Estimates, from a fitted model

# ML-estimated band gap [eV]; ML-estimated bulk modulus [GPa]
EuRbSiS$_4$ 1.8, 29
Sb$_2$Se$_{0.31}$O$_{2.69}$ 2.6, 29
Nd(InSe2)3 1.0, 50
SnScBO$_4$ 3.4, 90
RbGeAs 0.8, 33
Fe2GeS4 1.0, 68
KSbSe$_2$O$_8$ 4.0, 26
Ni$_3$FeSe$_4$Cl 0.71, 51
BaCsAsS$_3$ 2.8, 20
Eu$_2$CoAl$_{0.9}$Sc$_{0.1}$O$_6$ 1.9, 190
LaBaAgTe$_3$ (lanthanum barium silver telluride) 1.7, 36
cubic YSbPt$_{0.25}$Ag$_{0.75}$ (#216) 0.38, 78
CuInS$_{1.03}$Se$_{0.97}$ 1.2, 61
GdO$_3$Ni$_{0.05}$V$_{0.95}$ 1.5, 170
B$_3$Sb$_6$Se$_{10}$I 1.4, 25
B$_4$In$_{0.75}$C$_{0.25}$ 1.4, 160
Cs$_{0.3}$K$_{0.7}$CoO$_2$ (cesium potassium cobalt oxide) 1.2, 59
Sb$_2$Se$_{0.1}$S$_{2.9}$ 1.6, 28
CsSmS$_{1.8}$Se$_{0.2}$ 3.3, 43
Na$_{0.25}$K$_{0.75}$SbP$_2$S$_6$ 2.7, 20
monoclinic Y$_2$Sr$_2$S$_3$O$_2$ (#12) 3.5, 71
RbBr0.9Cl0.1 7.0, 15
Ba$_9$Ge$_3$Bi$_2$Pb$_2$S$_{20}$ 2.1, 39
Na$_{0.2}$Ag$_{0.8}$In$_5$S$_8$ (sodium silver indium sulfide) 1.9, 62
Zn$_2$AsO$_3$F 4.2, 59
RbLuSe1.4S0.6 3.3, 44
In$_{1.6}$Cu$_{0.12}$Se$_{2.88}$ (indium copper selenide) 1.4, 32
Pb$_{0.84}$Sn$_{0.16}$Te (lead tin telluride) 0.15, 41
Er$_4$Te$_3$S$_4$ 1.5, 55
RbGd$_3$O$_5$ (rubidium gadolinium oxide) 4.9, 100
In$_{0.4}$Ga$_{0.6}$As$_{0.3}$P$_{0.7}$ 1.8, 76
Y$_{0.28}$Ca$_{0.72}$ZnO$_3$ (yttrium calcium zinc oxide) 3.8, 110